| Compound | Symmetry | Functional | Shear modulus G [GPa] |
|---|---|---|---|
| monoclinic Hf2C2O7 | P21/c | ML-r2SCAN+U | 70 |
| orthorhombic BaInGe2Bi | Fmm2 | ML-r2SCAN+rVV10 | 17.9 |
| hexagonal LuZnSi | P63/mmc | ML-r2SCAN meta-GGA | 71 |
| monoclinic Ag2HgSnTe3S | Cm | ML-r2SCAN+rVV10 | 12.2 |